Machine-learning estimates, not calculations

With estimated HSE06, we obtain for the Ag_Hf-La_Hf complex in monoclinic HfO2 a binding energy (positive if they attract) (Ag_Hf(-3) + La_Hf(-1) → Ag_Hf–La_Hf(-4)) of -0.28 eV.

Calculations on Se on C's site next to interstitial N in 4H-SiC with surrogate HSE06 yield a binding energy for all-neutral constituents of 1.22 eV.

Calculations on a defect pair of an interstitial vanadium atom and Zr on the Si site in alpha-quartz SiO₂ (P3₂21) with ML-predicted HSE06 yield an Eb for Zr_Si⁰ + vanadiumᵢ⁻¹ → (Zr_Si–vanadiumᵢ)⁻¹ (energy released on pairing) of 1.11 eV.

Calculations on a nearest-neighbor pair of a F_i interstitial and S at a N site in wurtzite GaN with ML-predicted HSE06 yield a neutral-state association energy of 3.19 eV.

Calculations on C on Si's site next to interstitial Fe in β-Si3N4 with surrogate HSE06 yield a neutral binding energy of 1.79 eV.

With ML-predicted HSE06, we obtain for the In_Si-Pd_Si complex in diamond cubic Si an energy released by the reaction In_Si(-1) + Pd_Si(0) → In_Si–Pd_Si(-1) of 0.59 eV.

Calculations on C at a site normally held by Hf paired with one Ti atom in place of a host Hf atom at nearest-neighbour distance in HfZrO4 (Pc) (an ordered alloy) with ML-estimated HSE06 yield an energy gain upon C_Hf(-4) + Ti_Hf(-2) → C_Hf–Ti_Hf(-6) of -0.49 eV.